Estimates, from a fitted model

Columns: ML-estimated melting point [K]; ML-estimated thermal conductivity k [W/(cm K)]; ML-estimated mean atomic volume [Å³/atom]; ML-estimated Debye temperature [K]
Zn0.95Ga0.01P0.05Se0.99: 1592, 0.058, 22.7, 272
Cs2SeBr6: 899, 0.0050, 34.1, 125
LaCs2Cl5: 1018, 0.0069, 34.6, 166
Sr(BrO3)2: 776, 0.016, 16.37, 257
Au4Y5: 1518, 0.066, 24.3, 190
RbAl5S8: 1378, 0.018, 23.2, 300
Br4MoO: 444, 0.011, 27.8, 135
Pr26Cd9F8 (P4/mbm, No. 127): 1298, 0.16, 26.5, 210
AlPdF5: 1016, 0.043, 12.10, 419
NbAl2: 1995, 0.26, 16.07, 526
HPrP2S6: 982, 0.010, 21.0, 242
HgH (I4/mmm, No. 139): 353, 0.10, 16.05, 113
Rb3Ta10Mo4: 1865, 0.17, 22.6, 192
Cs12La3CdBr23: 952, 0.0038, 42.7, 119
OHg2: 706, 0.020, 19.37, 120
KMnWCl9: 549, 0.008, 26.5, 167
TiO1.67N0.33: 1888, 0.042, 10.41, 677
LiDyV4S12 (C2/c): 1216, 0.017, 20.0, 300
ZrBr4: 593, 0.009, 33.3, 127
YCoTl: 1269, 0.051, 20.7, 238
TlCoF3: 1097, 0.021, 14.18, 306
BaFeBr4: 872, 0.0074, 30.6, 155
Cs2CuGeBr4Cl4: 563, 0.0050, 32.1, 128
AgPSe2: 775, 0.0076, 22.3, 179
Al2Rh3STe: 1502, 0.12, 16.87, 321
NbBr3O: 581, 0.009, 26.7, 154
Cs3HoBr6: 1088, 0.0050, 42.0, 118
MgSe2: 1217, 0.029, 22.3, 300
AgISc2Se3: 1419, 0.010, 25.6, 197
Na8GeSb12O24: 922, 0.016, 16.36, 261
LaCo2: 1274, 0.11, 16.89, 212
LiZrSeN: 1800, 0.042, 15.79, 396